Estimated by a model fitted to DFT

Crystal; Theory; Remark; Work of separation [J/m²]
film of hexagonal Zr5Ge3(0001) on SnSe(100) [Pnma]; ML-estimated r2SCAN+rVV10; this method failed a lab check: work of separation; 2.2
film of tetragonal Nb5Si3(110) on trigonal Ta2N(10-10); ML-estimated r2SCAN+rVV10; -; 5
Ta2C(01−12)/In(101) interface; ML-estimated r2SCAN+rVV10; this method has passed no lab check, and failed one on pairs that react; 2.8
Rh(001) on OsB2(210) (ruthenium diboride structure); ML-estimated r2SCAN+rVV10; this method has passed no lab check, and failed one on pairs that react; 4.3
film of cubic YPo(100) on rhombohedral PdCoO2(01-12); ML-estimated r2SCAN+rVV10; -; 2.3
Al-terminated Ti2AlN(0001)/RuAl(110) interface; ML-estimated r2SCAN+rVV10; this method has passed no lab check, and failed one on pairs that react; 4.1
film of rhombohedral CsICl2(01-12) on cubic NaF(100); ML-estimated r2SCAN+rVV10; -; 0.2
film of trigonal TiS2(0001) on orthorhombic SnS(100); ML-estimated r2SCAN+rVV10; -; 0.5
film of rhombohedral LiPb(11-20) on tetragonal IrO2(100); ML-estimated r2SCAN+rVV10; -; 2.6
film of hexagonal Zr5Ge3(10-10) on cubic GaAs(110); ML-estimated r2SCAN+rVV10; this method failed a lab check: work of separation; 2.4
P63/mmc Tl(10-11) on P6/mmm SrAg5(10-10); ML-estimated r2SCAN+rVV10; -; 1.3
film of hexagonal CaIn2P2(10-10) on rhombohedral RbTbS2(10-14); ML-estimated r2SCAN+rVV10; -; 0.6
I4/mmm Pt2Si(112) on Cmcm TiSi2(010); ML-estimated r2SCAN+rVV10; -; 3.2
film of tetragonal TiGa3(001) on tetragonal ZrO2(100); ML-estimated r2SCAN+rVV10; this method failed a lab check: work of separation; 1.7
film of cubic FeNi3(100) on tetragonal Ag2ZnSnS4(001); ML-estimated r2SCAN+rVV10; this method failed a lab check: work of separation; 2.8
film of hexagonal La(0001) on orthorhombic FeAl6(001); ML-estimated r2SCAN+rVV10; -; 2.6
film of cubic LuIr2(110) on hexagonal YSi2(10-11); ML-estimated r2SCAN+rVV10; -; 3.7
P4/mcc NbTe4(110) on Pbcn W2C(101); ML-estimated r2SCAN+rVV10; -; 2.4
film of cubic Fe3Al(100) on hexagonal WSe2(0001); ML-estimated r2SCAN+rVV10; this method failed a lab check: work of separation; 1.2
film of hexagonal Be(0001) on rhombohedral PtCoO2(0001); ML-estimated r2SCAN+rVV10; -; 6.4
film of cubic ZnS(100) on tetragonal BaHI(001); ML-estimated r2SCAN+rVV10; -; 0.2
film of cubic ZrIr3(100) on monoclinic CoGe(001); ML-estimated r2SCAN+rVV10; -; 4.9
film of cubic TiN(100) on hexagonal Pm(0001); ML-estimated r2SCAN+rVV10; -; 1.8
film of cubic YIr2(110) on cubic K2S(110); ML-estimated r2SCAN+rVV10; this method failed a lab check: work of separation; 1.3